Neural-network predictions for materials that may not exist (not calculations).

La2AlRh3Ga4 in P-4m2 by ML-r2SCAN meta-GGA => mass density 7.8 g/cc
Y5Ru3 in I4/mcm by ML-r2SCAN meta-GGA => cell volume per atom 23 Å³ per atom
trigonal TlPbInBr6 (thallium lead indium bromide) in No. 163 by ML-r2SCAN+rVV10 => effective mass of electrons along the crystallographic c axis 1.0 m₀
triclinic Sr20Si2Ge3O30 in No. 2, (1-11) surface plane, from the bulk band edges by ML-HSE06 hybrid DFT => EA 0.2 eV